Estimates for ideal, clean interfaces

When Ti₃AlC (100) deposited on Au (100) is calculated with ML-predicted r2SCAN+rVV10, the work of separation (WoS) is 3.9 J m-2.
We ran ML-predicted r2SCAN+rVV10 on PdSi (101) deposited on YGe₃ (010) and found that its work of separation (WoS) is 2.4 J m-2.
When CoSi₂ (111) deposited on HfH₂ (112) is calculated with ML-predicted r2SCAN+rVV10, the work of separation (WoS) is 2.7 J m-2.
When TiC (100) deposited on Mo₃Ga (100) is calculated with ML-predicted r2SCAN+rVV10, the work of separation (WoS) is 3.1 J m-2.